At the ML-r²SCAN level, Sb3Co3O (Fd-3m, no. 227) shows an average linear thermal expansion coefficient at 300 K of 12.4 ppm/K.